- orthorhombic intermetallic Rh3Mg5 (Cmmm, No. 65): ML-PBEsol room-temperature resistivity 8 μΩ·cm
- monoclinic Li4Th5H3W4N17 (C2, No. 5): ML-HSE06 predicted electronic band gap 2.6 eV
- Cu (100)/WSe2 monolayer contact: ML-r2SCAN+rVV10 unrelaxed work of adhesion 0.9 J/m^2
- a-KTeSe (atomic ratio K:Te:Se = 14:8:78): ML-r2SCAN+rVV10 (remark: a learned potential made the glass) energy of formation ΔEf -0.1 eV atom⁻¹
- orthorhombic Sr2B5Rh5W (Fmmm, No. 69): ML-r2SCAN elastic shear modulus 92 GPa
- tetragonal ordered Mg0.75Hg0.25 (P42/n, No. 86): ML-r2SCAN ωp 4.7 eV
- a-Hf–Al–Y–O (28.5 at.% Hf, 3.1 at.% Al, 2.7 at.% Y and 65.7 at.% O): ML-r2SCAN+rVV10 (remark: a learned potential made the glass) dens. 8.8 g/cm^3
- P63/mmc NiSb(10-11) on F-43m ScPtSb(110): ML-r2SCAN+rVV10 with HSE06 band edges (remark: this method failed a lab check) electron Schottky barrier 0.9 eV
- SrAmVO4 (I4mm), Sr and V on each other's sites, charge: 0: ML-r2SCAN+U formation energy of a close antisite pair 3.9 eV
- TiN (100)/WSSe monolayer (S side down) contact: ML-r2SCAN+rVV10 with HSE06 band edges (remark: this method failed a lab check) electron Schottky barrier 0.1 eV
- Pm-3m HoMg(100) on Fddd BaAu2P4(001): ML-r2SCAN+rVV10 with HSE06 band edges (remark: this method failed a lab check; 4f levels left out) electron Schottky barrier 0.3 eV
- Ag2HgGeTe2S2 (C2), F on S's site, in the growth that favours it most: ML-r2SCAN+rVV10 with HSE06 band edges (remark: further charges may be stable) formation energy with the Fermi level at midgap 0.8 eV